At the ML-r²SCAN level, K2Al2O(PO4)2 (P-1) (at 300 K) shows a four-phonon share of heat-carrying phonon scattering in per cent of 28.
At the ML-r²SCAN level, VZrAs₂ (No. 164) shows an imaginary dielectric function ε_2(633 nm) of 16.
At the ML-r²SCAN level, Ni₃Th₇ (No. 186) shows a B/G of 2.9.
At the ML-r2SCAN shifted to the HSE06 gap level, CaLi₂O₂ (No. 14) shows an absorption coefficient at 589 nm from direct transitions of 0 per μm.
According to ML-r2SCAN+rVV10, amorphous silicon zirconium niobium oxynitride (Zr/(Si+Zr+Nb) = 0.07, Nb/(Si+Zr+Nb) = 0.04, N/(N+O) = 0.66) (remark: a learned potential made the glass) has a mean cation coordination number of 4.2.
According to ML-PBEsol, Sr₃CuHf₄As₈O₃₂ (No. 1) has a magnetic moment per atom of 0.02 μ_B/atom.
According to ML-r2SCAN+rVV10 shifted to the HSE06 gap, Y₂BrClO₂ (No. 164) has a n(589 nm) of 1.9.
According to ML-r2SCAN+rVV10, TiLi₈P₄ (No. 68) has a highest lattice vibrational frequency of 532 cm^-1.
According to ML-r2SCAN+rVV10, Bi₂TeSe₂ (No. 166) has an effective mass of electrons along the crystallographic c axis of 0.7 m_0.
According to ML-r²SCAN, NbCaO₂P (No. 14) has an E_coh per atom of 5.9 eV/atom.
At the ML-r²SCAN level, BrPd₅Sc₂ (No. 139) shows a reflectivity for light of wavelength 550 nm of 53 %.
At the ML-r²SCAN level, BaSr₃Si₂Pt₂O₁₂ (No. 225) shows an electron Fröhlich coupling constant of 1.4.